Surrogate-model predictions

ML-estimated r2SCAN+rVV10 predicts that CoSi2 (110) (Fm-3m)/ScPtSb (110) (F-43m) (remark: this method failed a lab check: work of separation) has a work of separation W_sep of 2.48 J/m².
ML-estimated r2SCAN+rVV10 gives V3Sn (100) (Pm-3n)/MgTe (11-20) (P6_3mc) (remark: this method failed a lab check: work of separation) a work of separation W_sep of 1.37 J/m².
ML-estimated r2SCAN+rVV10 gives TmIn3 (110) (Pm-3m)/Pt2Si (112) (I4/mmm) a work of separation W_sep of 2.78 J/m².
ML-estimated r2SCAN+rVV10 gives Ce(001) on Al2O3(01−12) (corundum structure) (remark: this method failed a lab check: a work of adhesion's change between two substrates) a work of separation W_sep of 1.77 J/m².
ML-estimated r2SCAN+rVV10 predicts that V3B2 (201) (P4/mbm)/MgAg (110) (Pm-3m) has a work of separation W_sep of 2.83 J/m².
ML-estimated r2SCAN+rVV10 predicts that Fm-3m ScSb(100) on Amm2 BaTiO3(010) (remark: this method failed a lab check: work of separation) has a work of separation W_sep of 1.23 J/m².
ML-estimated r2SCAN+rVV10 gives R-3m PtCoO2(01-12) on R-3m SrCN2(11-20) (remark: this method failed a lab check: work of separation) a work of separation W_sep of 1.53 J/m².
ML-estimated r2SCAN+rVV10 predicts that SnO (001) covered by Pd (111) (remark: this method failed a lab check: a work of adhesion's change between two substrates) has a work of separation W_sep of 2.29 J/m².
ML-estimated r2SCAN+rVV10 predicts that Sr2ZnN2 (001) (I4/mmm)/BaMg2P2 (0001) (P-3m1) has a work of separation W_sep of 1.27 J/m².
ML-estimated r2SCAN+rVV10 predicts that TbMg (110) (Pm-3m)/Fe3Al2Si4 (021) (Cmcm) has a work of separation W_sep of 2.7 J/m².
ML-estimated r2SCAN+rVV10 gives P6/mmm ScB2(0001) on P42/mnm SnO2(101) (remark: this method failed a lab check: work of separation) a work of separation W_sep of 5.8 J/m².
ML-estimated r2SCAN+rVV10 gives Pt3Te4 (0001) (R-3m)/PtP2 (100) (Pa-3) (remark: this method failed a lab check: work of separation) a work of separation W_sep of 0.81 J/m².
ML-estimated r2SCAN+rVV10 gives Al4CO4 (110) (Cmc2_1)/GeO2 (101) (P4_2/mnm) a work of separation W_sep of 1.71 J/m².
ML-estimated r2SCAN+rVV10 gives TiAl(101) on NiSi(210) (MnP structure) (remark: this method has passed no lab check, and failed one on pairs that react) a work of separation W_sep of 3.34 J/m².
ML-estimated r2SCAN+rVV10 predicts that V3S (110) (I-42m)/CuInSe2 (110) (I-42d) (remark: this method failed a lab check: work of separation) has a work of separation W_sep of 1.49 J/m².
ML-estimated r2SCAN+rVV10 predicts that Fd-3m Si(100) on Fm-3m BaSe(100) has a work of separation W_sep of 0.71 J/m².